ML estimates for materials that may not exist (not calculations).

Crystal, Space group, Case, Theory, Result
Sr2BTaO6, "C2/m, No. 12", -, ML-r2SCAN meta-GGA, static dielectric constant κ 23.8
K2LiGaAs2, Ibam, -, ML-r²SCAN and r²SCAN+rVV10, clamped-ion dielectric permittivity ε(∞) 6.67
Sr4B2Pb6O19, "Cmcm, No. 63", -, "ML-r²SCAN, averaged at 300 K, over all directions", average hole effective mass 4.5 mₑ
Se, I41/amd, dilute Mn solute, ML-r2SCAN meta-GGA, impurity solution energy relative to its pure element -1.26 eV